# Approximate values from a learned model for known or invented materials (not simulated directly)

Within ML-r2SCAN, La6Al3Ga6Co2Ni2 [C2/m] is found to have a formation energy per atom of -0.5 eV atom⁻¹.